Machine-learning estimates for known or invented materials

ML-r2SCAN with HSE06 band edges run on scandium orthotantalate (ScTaO4) [P2/c], H interstitial, in the growth that favours it most (remark: further charges may be stable) finished: formation energy (E_F = E_g/2) = 0.48 eV
an ML model of the study of a defect (r2SCAN, against HSE06's band edges) run on Ba2ZrO4 [I4/mmm], C interstitial (remark: further charges may be stable) finished: defect formation energy (DFE) with E_F at the center of the band gap, under defect-favoring growth conditions = 3.28 eV